# Properties predicted by machine learning for real and hypothetical materials

According to ML-r²SCAN, the (103) surface plane of tetragonal zinc manganese oxide (space group I4_1/amd, no. 141) has an IP of 5.1 eV.
According to ML-r²SCAN+rVV10, the (10-1) surface plane of monoclinic CsZrS2F (space group P2_1/m, no. 11) has an IP of 5.1 eV.
According to ML-r²SCAN+rVV10, the (010) surface plane of monoclinic NaLiMgGeS4 (space group Pc, no. 7) has an IP of 6.1 eV.
According to ML-r²SCAN+rVV10, the (001) surface of GePbW2S8 (space group Pnma) has an IP of 5.5 eV.
According to ML-r²SCAN, the (100) surface of C13H17NO4 (space group P-1) has an IP of 5.3 eV.
At the ML-r²SCAN level, the (100) surface plane of tetragonal Sr2CaZn3I12 (space group I4_1cd, no. 110) shows an IP of 6.5 eV.
According to ML-r²SCAN+rVV10, the (0001) surface plane of rhombohedral ordered PbTe0.75S0.25 (space group R-3m, no. 166) has an IP of 4.7 eV.
At the ML-r²SCAN+rVV10 level, the (0001) surface plane of trigonal thorium ditelluride (space group P-3m1, no. 164) shows an IP of 6.0 eV.